Estimated by a model fitted to DFT

Ni$_3$Sn$_4$ (100) (C2/m)/MgAs$_4$ (101) (P4$_1$2$_1$2)
functional: ML-r²SCAN+rVV10
remark: this method failed a lab check: work of separation
work of separation: 1.42 J/m²

TiRu (111) (Pm$\bar{3}$m)/CuS (0001) (P6$_3$/mmc)
functional: ML-r²SCAN+rVV10
work of separation: 3.97 J/m²

TiRu (111) (Pm$\bar{3}$m)/Ru$_7$B$_3$ (0001) (P6$_3$mc)
functional: ML-r²SCAN+rVV10
work of separation: 5.06 J/m²

P2/c Lu2WO6(001) on Pnnm CaCl2(010)
functional: ML-r²SCAN+rVV10
work of separation: 1.17 J/m²

NiB (111) (Cmcm)/PaAs (100) (Fm$\bar{3}$m)
functional: ML-r²SCAN+rVV10
work of separation: 2.25 J/m²

PbI$_2$ (0001) (P6$_3$mc) [4H polytype]/InSb (111)A (F$\bar{4}$3m)
functional: ML-r²SCAN+rVV10
work of separation: 0.26 J/m²

ZrSi$_2$ (021) (Cmcm)/PtSn$_2$ (111) (Fm$\bar{3}$m)
functional: ML-r²SCAN+rVV10
work of separation: 1.51 J/m²

R-3 YI3(0001) on P21/m PbTi3O7(001)
functional: ML-r²SCAN+rVV10
work of separation: 0.27 J/m²

P21/c NdSe2(100) on Pa-3 RuSe2(100)
functional: ML-r²SCAN+rVV10
work of separation: 1.17 J/m²

Pt$_2$Ge$_3$ (100) (Pnma)/AcOBr (001) (P4/nmm)
functional: ML-r²SCAN+rVV10
remark: this method failed a lab check: work of separation
work of separation: 0.34 J/m²

NbN (10$\bar{1}$2) (P$\bar{6}$m2)/MnAl (001) (P4/mmm)
functional: ML-r²SCAN+rVV10
work of separation: 4.01 J/m²

La (100) (Fm$\bar{3}$m)/Ru (10$\bar{1}$1) (P6$_3$/mmc)
functional: ML-r²SCAN+rVV10
work of separation: 3.87 J/m²

Fm-3m Li3Sb(100) on F-43m ScPdSb(110)
functional: ML-r²SCAN+rVV10
work of separation: 1.21 J/m²

NiAl (110) (Pm$\bar{3}$m)/Co$_2$B (211) (I4/mcm)
functional: ML-r²SCAN+rVV10
work of separation: 4.08 J/m²

W (110) (Im$\bar{3}$m)/InGaSb$_2$ (100) (P$\bar{4}$m2) [zincblende (110)]
functional: ML-r²SCAN+rVV10
remark: this method failed a lab check: work of separation
work of separation: 2.58 J/m²

I4/mcm W5Si3(100) on P3121 BeF2(10-10)
functional: ML-r²SCAN+rVV10
remark: this method failed a lab check: work of separation
work of separation: 0.96 J/m²

ScB$_{12}$ (111) (Fm$\bar{3}$m)/ZrB$_{12}$ (111) (Fm$\bar{3}$m)
functional: ML-r²SCAN+rVV10
work of separation: 6.41 J/m²

Zr$_3$O (0001) (R$\bar{3}$c)/Na (110) (Im$\bar{3}$m)
functional: ML-r²SCAN+rVV10
work of separation: 1.32 J/m²

Zr$_3$AlN (021) (Cmcm)/MnPt (110) (P4/mmm)
functional: ML-r²SCAN+rVV10
work of separation: 3.66 J/m²

La$_2$GeI$_2$ (0001) (R$\bar{3}$m)/BaHBr (001) (P4/nmm)
functional: ML-r²SCAN+rVV10
work of separation: 0.18 J/m²

LaMg$_3$ (111) (Fm$\bar{3}$m)/Ca$_4$P$_2$O (001) (I4/mmm)
functional: ML-r²SCAN+rVV10
remark: this method failed a lab check: work of separation
work of separation: 1.14 J/m²

CoSi (111) (P2$_1$3)/La$_2$O$_2$S (0001) (P$\bar{3}$m1)
functional: ML-r²SCAN+rVV10
remark: this method failed a lab check: work of separation
work of separation: 1.34 J/m²

Ta$_2$N (10$\bar{1}$0) (P$\bar{3}$1m)/TaN (10$\bar{1}$0) (P$\bar{6}$2m)
functional: ML-r²SCAN+rVV10
work of separation: 4.96 J/m²

ZrN (100) (Fm$\bar{3}$m)/TiRe (100) (Pm$\bar{3}$m)
functional: ML-r²SCAN+rVV10
work of separation: 6.36 J/m²

Pm-3m TiRe(100) on Fm-3m Ar(110)
functional: ML-r²SCAN+rVV10
remark: this method failed a lab check: work of separation
work of separation: 0.23 J/m²

Li (110)–SiC (10$\bar{1}$0) (4H structure) interface
functional: ML-r²SCAN+rVV10
remark: this method failed its lab check
work of separation: 2.88 J/m²

NaInSe$_2$ (01$\bar{1}$2) (R$\bar{3}$m)/KErS$_2$ (10$\bar{1}$1) (R$\bar{3}$m)
functional: ML-r²SCAN+rVV10
work of separation: 0.58 J/m²

I-42d SiO2(100) on Pca21 HfO2(110)
functional: ML-r²SCAN+rVV10
work of separation: 2.74 J/m²

I4/mmm MoSi2(101) on R32 Ni3S2(21-31)
functional: ML-r²SCAN+rVV10
work of separation: 1.77 J/m²

Pt$_2$B (0001) (P6$_3$/mmc)/YSi$_2$ (10$\bar{1}$1) (P6/mmm)
functional: ML-r²SCAN+rVV10
work of separation: 2.99 J/m²

Hf$_3$Si$_2$ (100) (P4/mbm)/BaAg$_5$ (10$\bar{1}$0) (P6/mmm)
functional: ML-r²SCAN+rVV10
work of separation: 2.63 J/m²

Al (111) (Fm$\bar{3}$m)/InAs (111)A (F$\bar{4}$3m)
functional: ML-r²SCAN+rVV10
remark: this method failed a lab check: work of separation
work of separation: 1.07 J/m²